These calculated values have been blurred a little, so none is exact

- 4H-SiC, Ge on Si's site next to a vacancy of Si: approximate HSE06 (remark: Ge_Si–v_Si can rearrange into a lower defect) -2/-3 level, VBM-referenced 2.91 eV
- baddeleyite-type HfO2, Ti substituting for Hf as a nearest neighbour of Ba occupying one Hf site: approximate HSE06 transition level above valence band (-2/-3) 4.42 eV
- hexagonal GaN, As on N's site next to Li on Ga's site: approximate HSE06 (remark: As_N–Li_Ga(+2) can rearrange into a lower defect; As_N–Li_Ga(+2) has rearranged away from the named sites; As_N–Li_Ga can rearrange into a lower defect) ε(+2/+1) − E_V 0.92 eV